crystal & space group & functional & shear modulus [GPa] \\
\hline
Cu2Cr3SbTe8 & P63mc & ML-r2SCAN+U & 23 \\
Al$_{2}$O$_{5}$Si & P-1 & ML-r²SCAN & 131 \\
Ga$_{4}$La$_{2}$PdPt$_{3}$ & C2/m & ML-r²SCAN & 24 \\
O$_{2}$Os$_{2}$Ti$_{5}$ & P4/nmm & ML-r²SCAN & 114 \\